Estimates from a network trained on simulations for possibly hypothetical materials.

Crystal & Functional & Remark & Conduction-band edge of the second layer above that of the first layer [eV] \\
\hline
GaAs0.5Sb0.5/In0.6875Al0.3125As on In0.5625Ga0.4375As(001) & ML-HSE06 + spin-orbit coupling & this method failed a lab check & -0.21 \\
In0.375Al0.625As/In0.4375Ga0.5625As on InP(001) & ML-HSE06 + spin-orbit coupling & this method failed a lab check & -0.68 \\
AlxGa1−xN (x = 0.125)/In0.25Al0.125Ga0.625N heterojunction grown on GaN(10−10) & ML-HSE06 + spin-orbit coupling & this method failed a lab check & -0.59 \\
In0.6875Ga0.3125As/InAs0.6875P0.3125 on In0.375Ga0.625P(001) & ML-HSE06 + spin-orbit coupling & this method failed a lab check & 0.05 \\
Ge/Al0.6875Ga0.3125As0.4375Sb0.5625 on Si0.25Ge0.75(001) & ML-HSE06 + spin-orbit coupling & this method failed a lab check & -0.02 \\
CdSe1−xTex (x = 0.8125)/indium arsenide heterojunction grown on In0.75Al0.25Sb(110) & ML-HSE06 + spin-orbit coupling & this method failed a lab check & -1.13 \\
In0.125Ga0.875As/In0.3125Al0.6875As0.25P0.75 on GaAs(110) & ML-HSE06 + spin-orbit coupling & this method failed a lab check & 0.20 \\
Zn0.875Cd0.125Se0.6875Te0.3125/indium phosphide heterojunction grown on In0.75Al0.25As(001) & ML-HSE06 + spin-orbit coupling & this method failed a lab check & -0.33 \\
In0.0625Al0.9375As0.625Sb0.375/ZnxMg1−xSe (x = 0.1875) heterojunction grown on CdS0.125Se0.875(001) & ML-HSE06 + spin-orbit coupling & this method failed a lab check & -0.10 \\
In0.1875Al0.625Ga0.1875As0.25Sb0.75/InAs1−xPx (x = 0.5) heterojunction grown on Al0.8125Ga0.1875Sb(001) & ML-HSE06 + spin-orbit coupling & this method failed a lab check & -0.98 \\
InAs0.625P0.1875Sb0.1875/GaP1−xSbx (x = 0.4375) heterojunction grown on GaAs0.1875Sb0.8125(001) & ML-HSE06 + spin-orbit coupling & this method failed a lab check & 0.60 \\
MgSe/Hg0.5Zn0.25Mg0.25Te on GaAs(001) & ML-HSE06 + spin-orbit coupling & this method failed a lab check & -0.74 \\
GaAs0.0625Sb0.9375/GaAs0.1875Sb0.8125 on In0.75Al0.25As(001) & ML-HSE06 + spin-orbit coupling & this method failed a lab check & -0.15 \\
Al0.6875Ga0.3125As0.4375P0.5625/AlxGa1−xAs (x = 0.6875) heterojunction grown on In0.125Ga0.875As(001) & ML-HSE06 + spin-orbit coupling & this method failed a lab check & 0.29 \\
Hg0.0625Zn0.125Cd0.8125S0.5Se0.1875Te0.3125/indium phosphide heterojunction grown on InP(001) & ML-HSE06 + spin-orbit coupling & this method failed a lab check & 0.17 \\
ZnxMg1−xS (x = 0.1875)/In0.875Ga0.125As0.4375P0.5625 heterojunction grown on InP(001) & ML-HSE06 + spin-orbit coupling & this method failed a lab check & -0.97 \\
indium arsenide/AlAs1−xSbx (x = 0.375) heterojunction grown on In0.49Ga0.51As(110) & ML-HSE06 + spin-orbit coupling & this method failed a lab check & 0.93 \\
AlAs1−xPx (x = 0.5625)/Ge1−xSnx (x = 0.03125) heterojunction grown on GaAs(001) & ML-HSE06 + spin-orbit coupling & this method failed a lab check & 0.23 \\
In0.8125Ga0.1875As0.5625P0.4375/In0.3125Ga0.6875As0.25Sb0.75 heterojunction grown on In0.75Al0.25As(001) & ML-HSE06 + spin-orbit coupling & this method failed a lab check & 0.37 \\
In0.4375Ga0.5625As0.4375Sb0.5625/InP0.6875Sb0.3125 on InAs(001) & ML-HSE06 + spin-orbit coupling & this method failed a lab check & -0.02 \\
InxGa1−xAs (x = 0.9375)/Al0.3125Ga0.6875As0.5625Sb0.4375 heterojunction grown on In0.875Al0.125P(110) & ML-HSE06 + spin-orbit coupling & this method failed a lab check & 0.82 \\
InAs1−xPx (x = 0.9375)/In0.9375Al0.0625As0.4375P0.5625 heterojunction grown on GaAs0.4375Sb0.5625(110) & ML-HSE06 + spin-orbit coupling & this method failed a lab check & -0.05 \\
InxAl1−xAs (x = 0.4375)/Al0.0625Ga0.9375As0.75Sb0.25 heterojunction grown on GaP(001) & ML-HSE06 + spin-orbit coupling & this method failed a lab check & 0.20 \\
Hg0.1875Zn0.8125S0.75Te0.25/Al0.25Ga0.75As0.375P0.625 heterojunction grown on GaAs(110) & ML-HSE06 + spin-orbit coupling & this method failed a lab check & 0.53 \\